Within ML-r2SCAN, hexagonal Sr<sub>2</sub>CuZn<sub>2</sub>P<sub>3</sub> (space group P6<sub>3</sub>/mmc) is found to have a predicted direct band gap of 0.73 eV.
Within ML-HSE06, orthorhombic CsAgZnO<sub>2</sub> (space group Cccm) is found to have a predicted direct band gap of 3.22 eV.
KGdMgSn2Se17 (space group P-1) was studied in ML-r²SCAN+rVV10, where its predicted direct band gap equals 1.19 eV.
monoclinic Cs<sub>3</sub>LaAc<sub>2</sub>Se<sub>6</sub> (space group C2/m) was studied in ML-r²SCAN+rVV10, where its predicted direct band gap equals 2.78 eV.
Within ML-r2SCAN, AgBiSF2 (space group Cmcm) is found to have a predicted direct band gap of 2.61 eV.
CdMg2VF8 (space group Cmmm) was studied in ML-r²SCAN+U, where its predicted direct band gap equals 1.76 eV.
tetragonal TaVP<sub>2</sub>O<sub>10</sub> (space group I4/mcm) was studied in ML-r²SCAN+U, where its predicted direct band gap equals 1.73 eV.
Within ML-r2SCAN, LiAg4F5 (space group I4/m) is found to have a predicted direct band gap of 0.85 eV.